| formula | space group | theory | estimated VBM–CBM gap [eV] |
|---|---|---|---|
| tetragonal PtIr4CoS10 | P4mm, tetragonal | ML-rev-vdW-DF2 | 0.0 |